Surrogate-model predictions for possibly hypothetical materials (not calculations)

ML-r²SCAN run on Rb3Mn2H9 (rubidium manganese hydride) (space group R3, #146) finished: estimated band gap = 0.94 eV
ML-r²SCAN run on Ca-Cu-Zn compound Ca3Cu7Zn2 (space group R-3m, #166) finished: estimated band gap = 0.00 eV
ML-r²SCAN run on TiZnP2Pt3Rh (space group P31m, #157) finished: estimated band gap = 0.00 eV
ML-r2SCAN+rVV10 run on Cs2GaH5 (cesium gallium hydride) (space group P4/mmm, #123) finished: estimated band gap = 2.26 eV
ML-r²SCAN run on LaYCo2Ge2C (space group Cm) finished: estimated band gap = 0.00 eV
ML-r²SCAN run on sulfuric anhydride (SO3) (space group P4_12_12, #92) finished: estimated band gap = 5.86 eV
ML-r2SCAN+U+rVV10 run on SrSnCl6 (strontium tin chloride) (space group R-3m, #166) finished: estimated band gap = 2.67 eV
ML-r2SCANh run on SbBO4 (space group I4_1/amd, #141) finished: estimated band gap = 3.39 eV